Rough figures, taken from calculations and perturbed at random

monoclinic HfO2 in P21/c, Ba at a Hf site next to substitutional In on the Hf sublattice by approximate HSE06 (remark: the host may rearrange around Ba_Hf–In_Hf(-1)) -> ε(-1/-3) above the valence band maximum 1.96 eV